Estimated by a model fitted to DFT

BiInO<sub>3</sub>(110) on a Ba<sub>2</sub>OTe(001) substrate
functional: ML-predicted r2SCAN+rVV10
work of separation: 0.49 J/m²

Al(111) on a ScTaO<sub>4</sub>(110) substrate
functional: ML-predicted r2SCAN+rVV10
remark: this method failed a lab check: work of separation
work of separation: 0.8 J/m²

Fm-3m KI(100) on Pnnm RuP2(010)
functional: ML-predicted r2SCAN+rVV10
work of separation: 0.41 J/m²

P63/mmc Hf2S(10-10) on Cmcm FeAl6(001)
functional: ML-predicted r2SCAN+rVV10
work of separation: 2.25 J/m²

BiNbO<sub>4</sub>(010) on a CuInSe<sub>2</sub>(103) substrate
functional: ML-predicted r2SCAN+rVV10
work of separation: 0.49 J/m²

Mo<sub>2</sub>B(101) on a ZrRh<sub>3</sub>(100) substrate
functional: ML-predicted r2SCAN+rVV10
work of separation: 5.44 J/m²

R-3m Ba2NF(0001) on Fm-3m Rb2O(111)
functional: ML-predicted r2SCAN+rVV10
work of separation: 0.25 J/m²

NbAs<sub>2</sub>(001) on a FeAl<sub>3</sub>Si<sub>2</sub>(110) substrate
functional: ML-predicted r2SCAN+rVV10
work of separation: 2.86 J/m²